Predictions of a model fitted to DFT:

ML-r2SCAN+U run on Zn2MnTeO6 (C2/c, #15), at 300 K finished: isotopically pure κph = 8.9 W/m·K
ML-r2SCAN run on Y0.51Si0.4Mg0.09O1.655 glass (remark: a learned potential made the glass) finished: formation energy = -3.40 eV atom⁻¹
ML-HSE06 run on AgBr·2H2O (P21/c, #14), Br self-interstitial (Br_i) (remark: further charges may be stable) finished: (1+/0) CTL above the VBM = 1.27 eV
ML-r2SCAN run on Y3Si5/BAs(110) metal-semiconductor junction finished: interfacial energy per unit area (γ_int) = 0.14 J m⁻²
ML-r2SCAN+rVV10 with HSE06 band edges run on Hf(0001)/1L-MoS2 junction (remark: this method failed a lab check) finished: electron barrier height = 0.88 eV
ML-r2SCAN run on TlVO2(YO4)·3H2O (P21, #4) finished: K0 = 68 GPa
ML-r2SCAN and HSE06 run on Mg6Bi3As (P-3m1, #164) finished: static dielectric constant κ = 27.2
ML-r2SCAN run on amorphous In14Si13Se73 (remark: a learned potential made the glass) finished: static relative permittivity εr = 10.5
ML-r2SCAN with HSE06 band edges run on inverse spinel zinc orthostannate (P4122, #91), Sb incorporated on the Sn sublattice (Sb_Sn) (remark: further charges may be stable) finished: (1+/0) CTL above the VBM = 3.27 eV
ML-r2SCAN run on HfTiNi6 (P-6m2) finished: Drude plasma energy ħΩ_p = 2.37 eV
ML-r2SCAN+rVV10 run on amorphous Cu52Si29Nb9B10 oxide (remark: a learned potential made the glass) finished: ρ = 3.90 g/cm³
ML-r2SCAN run on Zr2VFe5B2 (P4/mbm, #127), (210) surface finished: workfunction = 4.02 eV